Surrogate-model predictions

cubic Li (110)/rhombohedral InGaZnO4 (11-20); surrogate r2SCAN+rVV10 (remark: this method failed a lab check: work of separation); work of separation W_sep: 2.62 J m⁻²
hexagonal Cd (10-10)/cubic SrZrO3 (110); surrogate r2SCAN+rVV10 (remark: this method failed a lab check: work of separation); work of separation W_sep: 0.62 J m⁻²
orthorhombic CoGe2 (111)/orthorhombic InS (100); surrogate r2SCAN+rVV10 (remark: this method failed a lab check: work of separation); work of separation W_sep: 0.7 J m⁻²
hexagonal ThNi2 (10-11)/rhombohedral RbLuO2 (10-14); surrogate r2SCAN+rVV10 (remark: this method failed a lab check: work of separation); work of separation W_sep: 0.98 J m⁻²
Fm-3m Ir(111) on P4/nmm CaHBr(001); surrogate r2SCAN+rVV10 (remark: this method failed a lab check: work of separation); work of separation W_sep: 0.36 J m⁻²
trigonal TiSe2 (0001)/tetragonal Y2BiO2 (101); surrogate r2SCAN+rVV10; work of separation W_sep: 1 J m⁻²
cubic Pt (100)/cubic YAg (100); surrogate r2SCAN+rVV10; work of separation W_sep: 5.34 J m⁻²
Pbcn Mo2C(101) on Pnma MoO3(100); surrogate r2SCAN+rVV10 (remark: this method failed a lab check: work of separation); work of separation W_sep: 2.51 J m⁻²
cubic VN (100)/cubic PdCu3 (100); surrogate r2SCAN+rVV10; work of separation W_sep: 1.96 J m⁻²
Al (111)/baddeleyite-structured HfO2 (001); surrogate r2SCAN+rVV10 (remark: this method failed a lab check: a work of adhesion's change between two substrates); work of separation W_sep: 1.28 J m⁻²
Fd-3m ZrW2(111) on P63mc GaN(10-10); surrogate r2SCAN+rVV10 (remark: this method failed a lab check: work of separation); work of separation W_sep: 3.39 J m⁻²
I41/amd GdVO4(110) on Immm K2PtS2(001); surrogate r2SCAN+rVV10; work of separation W_sep: 0.39 J m⁻²
Cmmm BiTi8O7(010) on Fm-3m RbI(100); surrogate r2SCAN+rVV10 (remark: this method failed a lab check: work of separation); work of separation W_sep: 0.42 J m⁻²
Cmc21 BaZnF4(110) on Immm Na2PtO2(001); surrogate r2SCAN+rVV10; work of separation W_sep: 1.07 J m⁻²
hexagonal MoC (11-20)/orthorhombic CuTe (001); surrogate r2SCAN+rVV10; work of separation W_sep: 1.26 J m⁻²
I-42d ZnGeP2(110) on Pa-3 SrN2O6(110); surrogate r2SCAN+rVV10; work of separation W_sep: 0.31 J m⁻²
Fm-3m Au(100) on P4/mmm MnIr(112); surrogate r2SCAN+rVV10; work of separation W_sep: 3.25 J m⁻²
P4/mmm NbIr(101) on P6/mmm Li3N(11-20); surrogate r2SCAN+rVV10 (remark: this method failed a lab check: work of separation); work of separation W_sep: 2.69 J m⁻²
cubic V (110)/cubic YB12 (110); surrogate r2SCAN+rVV10; work of separation W_sep: 5.84 J m⁻²
cubic Cu2O (110)/cubic NbRuSb (100); surrogate r2SCAN+rVV10; work of separation W_sep: 2.23 J m⁻²
tetragonal IrO2 (100)/trigonal BiPO4 (10-10); surrogate r2SCAN+rVV10 (remark: this method failed a lab check: work of separation); work of separation W_sep: 1.54 J m⁻²
hexagonal VB2 (10-11)/tetragonal Pt2Si (100); surrogate r2SCAN+rVV10; work of separation W_sep: 2.88 J m⁻²
tetragonal YSi2 (001)/cubic ZnSe (100); surrogate r2SCAN+rVV10 (remark: this method failed a lab check: work of separation); work of separation W_sep: 1.09 J m⁻²
cubic PdGa (110)/cubic Ir (110); surrogate r2SCAN+rVV10; work of separation W_sep: 4.72 J m⁻²
hexagonal TaGe2 (0001)/cubic SrMg (100); surrogate r2SCAN+rVV10; work of separation W_sep: 1.99 J m⁻²
orthorhombic IrGe (001)/trigonal SiO2 (10-10); surrogate r2SCAN+rVV10 (remark: this method failed a lab check: work of separation); work of separation W_sep: 1.9 J m⁻²
cubic ScPd3 (111)/trigonal MgO2H2 (0001); surrogate r2SCAN+rVV10 (remark: this method failed a lab check: work of separation); work of separation W_sep: 0.97 J m⁻²
hexagonal Zn (0001)/hexagonal NbSi2 (10-11); surrogate r2SCAN+rVV10; work of separation W_sep: 2.21 J m⁻²
cubic LaP (100)/cubic MnO (100); surrogate r2SCAN+rVV10; work of separation W_sep: 1.04 J m⁻²
TiSi2 (001) [Fddd]/orthorhombic SrCaGe (001); surrogate r2SCAN+rVV10 (remark: this method failed a lab check: work of separation); work of separation W_sep: 1.43 J m⁻²
cubic NbRh3 (100)/orthorhombic AlO2H (100); surrogate r2SCAN+rVV10 (remark: this method failed a lab check: work of separation); work of separation W_sep: 0.73 J m⁻²
orthorhombic BiTi8O7 (010)/cubic TmTl (111); surrogate r2SCAN+rVV10; work of separation W_sep: 1.89 J m⁻²